These calculated values have been blurred a little, so none is exact.

At the approximate DFT-HSE06 level, the valence band offset (In0.5Al0.5As less In0.5Ga0.5As) for the junction between the In$_{0.5}$Al$_{0.5}$As layer and the underlying (001)-oriented In$_{0.5}$Ga$_{0.5}$As is about -0.17 eV.
In this work, the binding energy (positive if they attract) (between neutral defects) for the O–Ge complex (O$_{i}$–Ge$_{Si}$) in 4H-SiC (P6$_3$mc, hexagonal) at the approximate DFT-HSE06 level is 0.20 eV.
Next is Cl interstitial migration in tetragonal ordered In$_{0.5}$Ga$_{0.5}$As (P-4m2, tetragonal, ordered zinc-blende, singly positive), where approximate DFT-r2SCAN puts the upper bound on the migration barrier (in all three dimensions) at 1.06 eV.
Approximate DFT-r2SCAN | the Σ13(134) Ir grain boundary co-doped with H in interstitial positions 2 and 3, S on the open Ir site and Si on the tight Ir site | segregation energy per defect | about -1.3 eV
Next is the 2D heterostructure SnSe$_2$/HfSeS, where approximate r2SCAN+rVV10 with HSE06 band edges puts the electron barrier from the lower sheet into the upper at -0.59 eV.
